Surrogate-model predictions

compound & symmetry & case & theory & remark & result \\
\hline
monoclinic ZrO2 & - & Cl on the O site next to a Fe_i interstitial & ML-estimated HSE06 & shallow levels aren't counted & +5/+4 level relative to the VBM 0.11 eV \\
c-In2O3 & - & Na_In-W_In pair & ML-predicted HSE06 & - & energy gain upon Na_In(-2) + W_In(+3) → Na_In–W_In(+1) 2.49 eV \\
diamond cubic Si & - & complex of substitutional F on the Si sublattice and Te in place of one Si atom & estimated HSE06 & - & E_B (neutral) 2.67 eV \\
GaAs & - & Fe on interstitial sites with charge +3, zinc-blende & estimated r2SCAN & - & hopping barrier for long-range diffusion 0.86 eV \\
α-Al2O3 & - & Fe_Al-La_Al pair & ML-estimated HSE06 & shallow levels aren't counted & transition level above valence band (0/-1) 4.3 eV \\
diamond & - & Cl on C's site next to interstitial C & estimated HSE06 & shallow levels aren't counted & position of the 0/-1 level above the VBM 3.94 eV \\
beta-Ga$_2$O$_3$ & C2/m, monoclinic & complex of a vanadium interstitial defect and a C interstitial defect & surrogate HSE06 hybrid DFT & shallow levels aren't counted & (2+/+) CTL above the VBM 2.88 eV \\
monoclinic HfO2 & - & F on O's site next to interstitial Cu & ML-HSE06 & - & binding energy (positive if they attract) (between neutral defects) 1.45 eV \\
2H-WSe2 & P63/mmc & Zn on W's site next to interstitial Cr & ML-predicted HSE06 & - & E_B (neutral) 3.37 eV \\
cubic CdTe & - & single F atom replacing Te and F at a site normally held by Te on neighbouring sites & surrogate HSE06 & shallow levels aren't counted & thermodynamic +2/0 level above the valence band 1.15 eV \\
zinc-blende InP & - & complex of one Si atom in place of a host P atom and substitutional Y on the In site at nearest-neighbour separation & surrogate HSE06 & - & pair binding energy (Si_P(-1) + Y_In(0) + h⁺ → Si_P–Y_In(0)) 0.13 eV \\
MgO & Fm-3m & nearest-neighbour pair of an extra K atom between lattice sites and an extra H atom between lattice sites & surrogate HSE06 & - & binding energy for all-neutral constituents 3.15 eV \\
3C-SiC & F-43m & substitutional Cl on the C site paired with the H_i defect at nearest-neighbour distance & ML-predicted HSE06 & - & binding energy (positive if they attract) (Fermi level at mid-gap) 0.95 eV \\
SrTiO3 & I4/mcm & Cd interstitial in charge state +2, tetragonal & surrogate r2SCAN & - & kinetic barrier to long-range diffusion 0.96 eV \\
quartz (SiO2) & P3221 & Re on the Si sublattice adjacent to Ga at a site normally held by Si & ML-predicted HSE06 & - & binding energy of the -1 complex 0.16 eV \\
rhombohedral LaAlO3 & - & nearest-neighbor pair of a Zr_La substitution and arsenic in place of one lanthanum atom & ML-predicted HSE06 & - & binding energy of the -2 complex 0.67 eV \\
bulk 2H-MoS2 & - & O substituting for S next to Zr at a Mo site & surrogate HSE06 & - & binding energy of the complex formed via O_S(0) + Zr_Mo(-2) → O_S–Zr_Mo(-2) 0.38 eV \\
zinc-blende AlAs & - & Cl on As's site next to interstitial H & ML-estimated HSE06 & shallow levels aren't counted & ε(+3/+1) measured down from the conduction band edge 2.08 eV \\
YOF & - & interstitial Mn atoms, q = +2, rhombohedral & surrogate r2SCAN & - & migration barrier 2.07 eV \\
anatase TiO2 & - & Zr_Ti substitutional defect with the Ba-on-Ti substitution as its nearest neighbour & surrogate HSE06 & - & binding energy (positive if they attract) (between neutral defects) -0.01 eV \\
ZnSe & F-43m & S(i)^0, zinc-blende & surrogate r2SCAN & - & long-range migration barrier 0.78 eV \\
orthorhombic YF3 & - & Ga interstitial in the +1 charge state & ML-estimated r2SCAN & - & migration barrier 0.94 eV \\
diamond-cubic Ge & Fd-3m & vacancy of Ge next to interstitial Cu & ML-estimated HSE06 & shallow levels aren't counted & energy of the 0/-1 transition below the conduction band bottom 0.59 eV \\
hafnon, HfSiO4 & - & C on the Hf sublattice paired with P occupying one Si site at nearest-neighbour distance & estimated HSE06 & shallow levels aren't counted & -3/-5 ionization level above the VBM 6.59 eV \\
α-quartz GeO2 & P3121 & single Be interstitial in the first coordination shell of Ti on the Ge sublattice & ML-predicted HSE06 & shallow levels aren't counted & +2/0 thermodynamic level (from VBM) 4.41 eV \\
SiGe, ordered as zinc blende (the real alloy is random) & - & nearest-neighbour configuration of Nb at a site normally held by Ge and the Zn_Ge substitutional defect & surrogate HSE06 & - & pair binding energy (Nb_Ge(+1) + Zn_Ge(-2) → Nb_Ge–Zn_Ge(-1)) 0.71 eV \\
BN & F-43m & one Mn atom in an interstitial position paired with an extra Mn atom between lattice sites at nearest-neighbour distance & surrogate HSE06 & shallow levels aren't counted & +2/+1 thermodynamic level (from VBM) 3.35 eV \\
α-GaN & - & S_N-Ta_Ga complex & surrogate HSE06 & - & charge-conserving binding energy for S_N(+1) + Ta_Ga(+1) → S_N–Ta_Ga(+2) -0.5 eV \\
wurtzite ZnO & - & Nb_Zn-P_O pair & ML-predicted HSE06 & - & binding energy at E_F = mid-gap 1.89 eV \\
sinoite (Si2N2O) & - & C_N-W_Si pair & estimated HSE06 & - & binding energy (positive if they attract) (C_N(-1) + W_Si(+1) → C_N–W_Si(0)) 1.7 eV \\
wurtzite BeO & - & single Ni interstitial immediately neighbouring an interstitial N atom & surrogate HSE06 & shallow levels aren't counted & depth of the 0/-1 level below the CBM 3.83 eV \\
C-type Sc2O3 & - & Fe_Sc substitution next to Ge in place of one Sc atom & ML-HSE06 & shallow levels aren't counted & +3/+2 charge-state transition energy above the VBM 0.31 eV \\